3C-Ag(110)/rhombohedral YOF(0001) interface by ML-r²SCAN+rVV10 (remark: this method failed a lab check) -> interface separation energy 0.46 J m-2
body-centered cubic Mo(100)/cubic CdS(110) interface by ML-r²SCAN+rVV10 (remark: this method failed a lab check) -> interface separation energy 2.39 J m-2
tetragonal V3B2(100)/face-centered cubic Au(111) interface by ML-r²SCAN+rVV10 (remark: this method failed a lab check) -> interface separation energy 3.61 J m-2
trigonal CaMg2Sb2(0001)/trigonal SnSe2(0001) interface by ML-r²SCAN+rVV10 (remark: this method failed a lab check) -> interface separation energy 0.60 J m-2
B1 NdS(100)/rhombohedral Ca2AsI(10-14) interface by ML-r²SCAN+rVV10 (remark: this method failed a lab check) -> interface separation energy 0.71 J m-2
cubic FeCo(110)/cubic Ar(111) interface by ML-r²SCAN+rVV10 (remark: this method failed a lab check) -> interface separation energy 0.16 J m-2
orthorhombic Pd7Se4(100)/cubic ZnSe(110) interface by ML-r²SCAN+rVV10 (remark: this method failed a lab check) -> interface separation energy 1.00 J m-2
cubic GaP(110)/t-HfO2(100) interface, lattice match 2 by ML-r²SCAN+rVV10 (remark: this method failed a lab check) -> interface separation energy 1.10 J m-2
body-centered cubic Li(100)/wurtzite-kesterite Ag2ZnSiS4(010) interface by ML-r²SCAN+rVV10 (remark: this method failed a lab check) -> interface separation energy 1.40 J m-2
cubic GeTe(100)/B1 LuN(100) interface by ML-r²SCAN+rVV10 (remark: this method failed a lab check) -> interface separation energy 0.82 J m-2
monoclinic SrGa4O7(100)/orthorhombic Zr3AlN(001) interface by ML-r²SCAN+rVV10 (remark: this method failed a lab check) -> interface separation energy 3.25 J m-2
FeSi-type PdGa(100)/B1 ErAs(100) interface by ML-r²SCAN+rVV10 (remark: this method failed a lab check) -> interface separation energy 1.47 J m-2
corundum-type Cr2O3(0001)/cubic PtSn2(111) interface by ML-r²SCAN+rVV10 (remark: this method failed a lab check) -> interface separation energy 1.06 J m-2
face-centered cubic Al(111)/orthorhombic Ag3PS4(110) interface by ML-r²SCAN+rVV10 (remark: this method failed a lab check) -> interface separation energy 0.86 J m-2
cubic KCl(100)/rhombohedral AlF3(0001) interface, lattice match 2 by ML-r²SCAN+rVV10 (remark: this method failed a lab check) -> interface separation energy 0.41 J m-2
P4/mmm BaNb4O6(001) on Fm-3m Pd(111), fit 2 by ML-r²SCAN+rVV10 (remark: this method failed a lab check) -> interface separation energy 2.12 J m-2